Surrogate-model predictions

surrogate HSE predicts that a Li–Ta defect pair (Li_Hf–Ta_Hf) in monoclinic hafnium oxide (P21/c) (remark: shallow levels aren't counted) has a transition level above valence band (+2/+1) of 0.46 eV.

estimated HSE gives a Sr–Cl defect pair (Sr_In–Cl_i) in zinc-blende indium phosphide (F-43m) (remark: shallow levels aren't counted) a transition level above valence band (0/-2) of 1.16 eV.